Within ML-HSE06+SOC, the In₀.₉₃₇₅Al₀.₀₆₂₅As₀.₁₂₅P₀.₈₇₅/GaAs₁₋ₓPₓ (x = 0.1875) interface grown on AlSb(001) (remark: this method failed a lab check) is found to have an electron barrier from the first layer into the second of -0.23 eV. Within ML-HSE06+SOC, the GaAs₁₋ₓPₓ (x = 0.875)/ZnS₁₋ₓSeₓ (x = 0.5) interface grown on Ge(110) (remark: this method failed a lab check) is found to have an electron barrier from the first layer into the second of -0.12 eV. Within ML-HSE06+SOC, the Ge/Fe₁₋ₓGeₓ (x = 0.9375) interface grown on AlP(001) (remark: this method failed a lab check) is found to have an electron barrier from the first layer into the second of -0.07 eV. GaAs/In0.625Al0.25Ga0.125As0.1875P0.8125 on ZnSe(001) was studied in ML-HSE06+SOC (remark: this method failed a lab check), where its electron barrier from the first layer into the second equals 0.15 eV.